Estimated by a model fitted to DFT

Crystal & Functional & Remark & Work of separation [J/m²] \\
\hline
Ce(111) on YPO4(100) (zircon structure) & surrogate r2SCAN+rVV10 & this method failed a lab check: a work of adhesion's change between two substrates & 1.27 \\